{"compound": "orthorhombic Ca1 S3 Sc2 Se3 Sn1", "space_group": "Pnma", "method": "ML-r²SCAN+rVV10", "shear modulus [GPa]": 26}